To the reader: each result here is what a machine-learned model estimates the named functional would give, not a calculation or measurement. Some random noise has been added.

In ML-estimated r2SCAN, the relaxed work of adhesion associated with an interface holding 4.9e14 atoms/cm² of fluorine between W (110) and SrO-terminated SrTiO₃ (001) (remark: not checked against measurements) is 1.1 J/m2.
The short answer is that the ML-estimated r2SCAN+rVV10 work of adhesion (energy per area to part the interface into relaxed surfaces, leaving the impurity where the energy is lower) for baddeleyite-structured HfO₂ (1̄11) coated with TiAl (101), with 1.1e15 boron atoms per square centimetre at the boundary (remark: this method failed a lab check: a work of adhesion's change between two substrates) is about 1.8 J/m2.
ML-estimated r2SCAN+rVV10 relaxed separation energy per unit area for an interface holding hydrogen at 2/3 monolayer coverage between Ir (001) and Y₂O₃ (110) (remark: this method failed a lab check: a work of adhesion's change between two substrates): 1.5 J/m2.
ML-estimated r2SCAN puts the relaxed film-substrate work of separation for the Zr (0001)/TiSi (110) junction incorporating oxygen at a dose of 8.8e14 cm^-2 (remark: not checked against measurements) at 1.2 J/m2.
Based on ML-estimated r2SCAN, the relaxed separation work (lower of the values for leaving the impurity on the film or on the substrate) for the Ag (001)/tetragonal zirconia-structured ZrO₂ (001) stack with chlorine at 9.3 atoms per nm² between the layers (remark: not checked against measurements) is estimated at 0.2 J/m2.
The film-substrate work of separation (including relaxation, with the impurity remaining on the surface where it is more stable) that ML-estimated r2SCAN+rVV10 assigns to In (101) in contact with NaF (001) across an interface containing oxygen at 0.42 monolayer coverage (remark: this method failed a lab check: a work of adhesion's change between two substrates) is 0.5 J/m2.
In ML-estimated r2SCAN+rVV10, the relaxed separation work associated with Cd (0001)/B-terminated ScB₂ (112̄1) with hydrogen impurities at 7.2e14 cm⁻² between film and substrate (remark: this method has passed no lab check, and failed one on pairs that react) is 0.8 J/m2.
[ML-estimated r2SCAN+rVV10] The relaxed work of separation (impurity left on the energetically preferred surface) for Ba (110) deposited over 7.1e14 atoms/cm² of boron on Y-terminated YB₂ (112̄1) (remark: this method has passed no lab check, and failed one on pairs that react) is about 1.43 J/m2.
ML-estimated r2SCAN+rVV10 relaxed film-substrate work of separation for the interface between Bi (0001) and tungsten carbide-structured TaN (101̄0) containing 9.9 sulfur atoms per square nanometre (remark: this method has passed no lab check, and failed one on pairs that react): 0.4 J/m2.
The short answer is that the ML-estimated r2SCAN interfacial work of separation (both surfaces relaxed, impurity retained by the one that binds it more strongly) for an overlayer of Cr (110) on YSi (111) with 1.3e15 atoms/cm² of boron at the buried interface (remark: not checked against measurements) is about 2.87 J/m2.
We consider NbO (110) coated with Nb (110), with an amount of chlorine equivalent to 1 ML at the boundary (remark: not checked against measurements), for which the ML-estimated r2SCAN work of separation (relaxed, with the impurity staying on whichever surface gives the lower energy) is 1.31 J/m2.
